Machine-learning estimates, not calculations

According to ML-predicted r2SCAN+rVV10, Fm-3m YSb(100) on Pnma Cs2S(001) (remark: this method failed a lab check: work of separation) has a work of separation of 0.5 J/m².

At the ML-predicted r2SCAN+rVV10 level, cubic YbHg (111) on top of cubic MgPd (100) shows a work of separation of 2.7 J/m².

At the ML-predicted r2SCAN+rVV10 level, GaPO4 (01−12) with a CuZn (110) overlayer (remark: this method failed a lab check: a work of adhesion's change between two substrates) shows a work of separation of 0.8 J/m².

At the ML-predicted r2SCAN+rVV10 level, I4/mmm TiH2(101) on Cmcm ScGe(001) shows a work of separation of 1.7 J/m².

At the ML-predicted r2SCAN+rVV10 level, orthorhombic In4Se3 (010) on top of orthorhombic YCuS2 (100) shows a work of separation of 0.5 J/m².

According to ML-predicted r2SCAN+rVV10, tetragonal Sn (101) on top of B2 LiTl (100) has a work of separation of 1.3 J/m².

According to ML-predicted r2SCAN+rVV10, orthorhombic MoGe2 (101) on top of tetragonal NbP (001) has a work of separation of 3.8 J/m².

According to ML-predicted r2SCAN+rVV10, hexagonal TiSe (10-10) on top of kesterite-type Cu2ZnSnS4 (001) (remark: this method failed a lab check: work of separation) has a work of separation of 0.6 J/m².

At the ML-predicted r2SCAN+rVV10 level, body-centered cubic K (110) on top of cubic Cu3Au (110) shows a work of separation of 1.3 J/m².

According to ML-predicted r2SCAN+rVV10, tetragonal BaNb7O9 (001) on top of zircon-type HfSiO4 (110) (remark: this method failed a lab check: work of separation) has a work of separation of 0.9 J/m².

At the ML-predicted r2SCAN+rVV10 level, Pm-3m NbO(110) on Fm-3m SnF3(100) (remark: this method failed a lab check: work of separation) shows a work of separation of 2.5 J/m².

According to ML-predicted r2SCAN+rVV10, hexagonal TiB2 (10-11) on top of orthorhombic PtGe2 (110) has a work of separation of 2.6 J/m².

At the ML-predicted r2SCAN+rVV10 level, Cu(001) on IrO2(110) (rutile structure) (remark: this method has passed no lab check, and failed one on pairs that react) shows a work of separation of 2.5 J/m².

At the ML-predicted r2SCAN+rVV10 level, P21/m ZrSe3(101) on Fm-3m BaO(100) shows a work of separation of 0.5 J/m².

At the ML-predicted r2SCAN+rVV10 level, face-centered cubic Al (111) on top of orthorhombic PbCl2 (001) (remark: this method failed a lab check: work of separation) shows a work of separation of 0.4 J/m².

At the ML-predicted r2SCAN+rVV10 level, tetragonal V3B2 (100) on top of hexagonal InN (11-20) (remark: this method failed a lab check: work of separation) shows a work of separation of 4.2 J/m².

According to ML-predicted r2SCAN+rVV10, Ni2Si (101) with a CuZn (110) overlayer (remark: this method has passed no lab check, and failed one on pairs that react) has a work of separation of 3.1 J/m².

At the ML-predicted r2SCAN+rVV10 level, β-Co (100) on top of orthorhombic Ni2Si (001) shows a work of separation of 4.4 J/m².

According to ML-predicted r2SCAN+rVV10, CaCu5-type ThIr5 (11-21) on top of monoclinic MgWO4 (11-1) (remark: this method failed a lab check: work of separation) has a work of separation of 1.4 J/m².

According to ML-predicted r2SCAN+rVV10, Ir(001) on Ga-ended Ti2GaC(0001) (211 MAX structure) (remark: this method has passed no lab check, and failed one on pairs that react) has a work of separation of 5.1 J/m².

According to ML-predicted r2SCAN+rVV10, trirutile MgSb2O6 (100) on top of rhombohedral AgInO2 (01-12) has a work of separation of 1 J/m².

According to ML-predicted r2SCAN+rVV10, monoclinic NbTe2 (20-1) on top of orthorhombic TiSi (110) has a work of separation of 0.9 J/m².

At the ML-predicted r2SCAN+rVV10 level, hexagonal Ho (10-10) on top of trigonal MgBr2 (0001) (remark: this method failed a lab check: work of separation) shows a work of separation of 0.4 J/m².

At the ML-predicted r2SCAN+rVV10 level, cubic Laves phase MgCu2 (100) on top of tetragonal ZrSiSe (001) shows a work of separation of 1.2 J/m².